Estimates for ideal, clean interfaces

## Pm-3m MgPd(110) on a P6_3/mmc Ti2GaC(0001) substrate
ML-r2SCAN+rVV10 results
interface separation energy: 3.39 J m-2

## Fm-3m Pd(111) on a Pnma Pt2Ge3(100) substrate
ML-r2SCAN+rVV10 results
interface separation energy: 3.57 J m-2

## I4/mcm CuAl2(101) on a 4H SiC(10-10) substrate
ML-r2SCAN+rVV10 results
remark: this method failed a lab check: work of separation
interface separation energy: 2.76 J m-2

## P4_2/mnm IrO2(110) on a Fm-3m NbN(100) substrate
ML-r2SCAN+rVV10 results
interface separation energy: 3.66 J m-2

## P4_2/nmc HfO2(001) on a P2_1/c Sr2B2O5(001) substrate
ML-r2SCAN+rVV10 results
interface separation energy: 1.04 J m-2

## Pnnm PtGe2(110) on a Pm-3m Fe4N(111) substrate
ML-r2SCAN+rVV10 results
interface separation energy: 2.93 J m-2

## P-6m2 MoP(10-11) on a Pm-3m TiRu(110) substrate
ML-r2SCAN+rVV10 results
interface separation energy: 4.38 J m-2

## Pm-3m PrMg(110) on a P-6m2 WN(0001) substrate
ML-r2SCAN+rVV10 results
interface separation energy: 4.3 J m-2

## Pnnm Ti2Se(110) on a Ccce AuSn4(110) substrate
ML-r2SCAN+rVV10 results
interface separation energy: 2.59 J m-2

## Pm-3m SrMg(100) on a P6_3/mmc Dy(10-10) substrate
ML-r2SCAN+rVV10 results
interface separation energy: 1.6 J m-2

## C2/m GaTe(20-1) on a Pmc2_1 AlGaN2(010) [wurtzite (10-10)] substrate
ML-r2SCAN+rVV10 results
interface separation energy: 0.34 J m-2

## P42/mnm CrO2(100) on Fm-3m Ag(110)
ML-r2SCAN+rVV10 results
interface separation energy: 1.51 J m-2

## I-42d CdSnP2(110) on P-4m2 AlInAs2(100) [zincblende (110)]
ML-r2SCAN+rVV10 results
interface separation energy: 1.77 J m-2

## P-4m2 AlInAs2(001) [zincblende (100)] on a Fd-3m ZnCr2O4(100) substrate
ML-r2SCAN+rVV10 results
interface separation energy: 1.7 J m-2

## Fm-3m Ir(111) on a P4_12_12 SiO2(001) substrate
ML-r2SCAN+rVV10 results
remark: this method failed a lab check: work of separation
interface separation energy: 1.84 J m-2

## P6_3/mmc Ti2InN(0001) on a P6_3/mcm Sc5Ge3(0001) substrate
ML-r2SCAN+rVV10 results
interface separation energy: 3.61 J m-2